Estimates, from a fitted model

Columns: ML-estimated fundamental gap [eV]; ML-estimated Young modulus [GPa]; ML-estimated volume per atom [Å³]
Co0.05Mn0.95O2, 1.05, 220, 9.9
ZnW0.8Mo0.2O4, 3.39, 130, 11.4
KSmBa2Se6, 1.81, 42, 31
Sn2NaN3, 1.82, 170, 13.6
La6Rb3ClO10, 4.84, 80, 20
CsGd(SeO3)2, 4.86, 43, 18.1
GdV1.84As0.16BiO8, 2.70, 110, 13.7
Cu0.4Ag0.6SbSe2, 1.02, 42, 25
Bi3Al5O11.97S0.03, 3.18, 170, 12.1
cubic BeCr2Se4 (Fd-3m), 1.26, 100, 19.3
IrRbSe2O8, 2.57, 48, 15.4
Cs2AgBi0.31Sb0.69Br6, 2.14, 23, 36
Yb2.1Ho0.9BrO4, 3.53, 120, 15.7
Fm-3m Cs2SnBr3Cl3, 3.52, 14, 33
Cs3Sb0.69Bi1.31Cl9, 2.85, 20, 33
CuNaS, 1.90, 65, 17.2
C2/m Yb11P4S22, 1.86, 76, 22
Ag2CaGeS4, 1.92, 40, 22
AgCdTeF, 1.63, 39, 20
CsTe1.6Hf0.4O6, 2.73, 110, 15.6
LiIn0.8Ga0.2Se2, 2.67, 40, 25
Al0.6In0.4N, 3.23, 240, 12.2
N0.95O0.05, 6.36, 5.0, 17.2
Fe0.68Ga1.32O3, 2.59, 230, 10.4
H5PtCI2.4Br0.6N2, 1.86, 17, 18.7
In9Al3Cs3Sb13, 0.63, 37, 34
Mg2SrAs2, 1.69, 90, 25
Rb0.99K0.01AuI3, 1.08, 16, 41
chalcopyrite MgGeAs2, 1.50, 71, 24
Ge0.38Sn0.62S, 1.31, 48, 23
Cs2LiGaCl6, 5.71, 23, 28
GaGeKSe4, 2.38, 29, 29